Properties predicted by machine learning for materials that may not exist (not calculations).

Within ML-r2SCAN meta-GGA, Sc2Ag2Te [P-6m2] is found to have a density of 6.48 g/cm³. Na2Te(110) (Fm-3m) with a KMgF3(110) (Pm-3m) overlayer was studied in ML-r2SCAN+rVV10, where its shortest interfacial contact distance equals 2.27 Å. Within ML-r2SCAN meta-GGA, SiLaSbO5 [I4/mmm] is found to have a magnetic moment of 0.000 Bohr magnetons per atom. Within ML-r2SCAN meta-GGA, BaIrPt2Ga4 [R-3m] is found to have a ΔHf (incl. SOC) of -0.66 eV atom⁻¹. Within ML-r2SCAN meta-GGA, Y3Mg3PdCuAg [P-6] is found to have a width of the energy range where the principal components of Re ε differ in sign of 0.000 eV. Within ML-r2SCAN+U and HSE06, MnGaNbO6 [P42nm] is found to have a largest longitudinal piezoelectric voltage constant of 9 mV m/N. Within ML-r2SCAN meta-GGA, AgScF4 [F-43m] is found to have a specific heat at constant volume at 298 K of 0.578 kJ/(kg K). Within ML-r2SCAN meta-GGA, Sr2Ni3ScSb4 [P-4m2] is found to have a reflectivity for light of wavelength 450 nm of 37.7 %. Ag(001) on NbSi2(0001) (C40 structure) was studied in ML-r2SCAN+rVV10 (remark: this method failed a lab check), where its Young's contact angle equals 42 deg. K3CoH6 [Fm-3m] was studied in ML-r2SCAN meta-GGA, where its energy difference between the first and second conduction bands equals 0.87 eV. Ru7C [P-6m2] was studied in ML-r2SCAN meta-GGA, where its Fermi-surface rms average of vF equals 4.64 ×10⁵ m/s. The B interstitial in Sb8Se9O3 [P-1] was studied in ML-r2SCAN+rVV10, against HSE06's band edges, where its energy separation between the deepest defect level and the nearest band edge equals 0.57 eV. Within ML-r2SCAN meta-GGA, lithium vanadium disulfide (LiVS2) [P63/mmc] is found to have a max. phonon frequency of 464 cm-1. Within ML-r2SCAN+rVV10, LiAgBe2MgTe4 [P-42m] is found to have a cell volume per atom of 25.0 A^3/atom. Within ML-r2SCAN+rVV10 and r2SCAN, Ga4SbAs3 [P-43m] is found to have a binding energy E_pol of a hole polaron of 3.7 meV. Na4Tl2Cu2Ge3Te9 [R3m] was studied in ML-r2SCAN meta-GGA, where its r2SCAN gap without SOC equals 0.68 eV. Mn2AuZn [Pmmn] was studied in ML-r2SCAN meta-GGA, where its cell volume per atom equals 15.2 A^3/atom. BiLiTe2 [Pnma] was studied in ML-r2SCAN with spin–orbit coupling, where its valence-band linear Rashba/Dresselhaus spin-splitting coefficient equals 0.0000 eV Å. Within ML-r2SCAN meta-GGA, ordered Cd0.5Mg0.5S [Cm] (300 K) is found to have a median heat-carrier speed of 2.32 km/s. ReP10 [P-1] was studied in ML-r2SCAN+rVV10 shifted to the HSE06 gap, where its Δn at 589 nm equals 0.47. Within ML-r2SCAN meta-GGA, La2Li4Ga3Sn [P-4m2] is found to have a universal anisotropic index of 0.56. Ca2HfO4 [Pbam] (300 K) was studied in ML-r2SCAN meta-GGA, where its lattice thermal conductivity at a grain size of 100 nm equals 6.2 W/m·K. Within ML-r2SCAN+rVV10, ZnO(10-10) (P63mc) with an AlGaAs2(100) (P-4m2) [zincblende (110)] overlayer is found to have an interface dipole Δ of 0.35 eV. Hf3Ru3GeAs2 [Pm] was studied in ML-r2SCAN meta-GGA, where its S-wave velocity VS equals 2.73 km/s. Within ML-r2SCAN+U, Ca3CTa2O9 [P-3m1] is found to have a phonon free energy at 600 K of -50 meV/atom. Within ML-r2SCAN meta-GGA, TiCo3Ge2Al2 [P-4m2] is found to have a highest plasma frequency ωp in any direction of 3.44 eV. Within ML-r2SCAN+U, ordered Ba0.5Ca0.5Si2O5 [P4/ncc] (300 K) is found to have a median mean free path of heat carriers of 3.9 nm. Within ML-r2SCAN meta-GGA, Ca7I12Cl2 [I4/mcm] is found to have a Debye temperature ΘD based on the mean phonon frequency ⟨ω⟩ of 198 K. NiMn(PO4)2 [R3] was studied in ML-r2SCAN+U and HSE06, where its refr. index equals 2.04. Within ML-r2SCAN+rVV10, P-6m2 NbN(10-11) on C2/c BiVO4(010) is found to have an interface dipole Δ of -1.31 eV. Within ML-r2SCAN, against HSE06's band edges, C on the O site in strontium gallate (SrGa2O4) [P21/c] is found to have an energy separation between the deepest defect level and the nearest band edge of 1.83 eV. Within ML-r2SCAN+rVV10, KAgAl2Cl8 [R-3] is found to have an electron effective mass mn* (density of states) of 0.45 m_0.